compound; method; remark; εs
non-crystalline Ti29.3Bi10.8O29.9N29.9; ML-DFT-r2SCAN; a learned potential made the glass; 35.9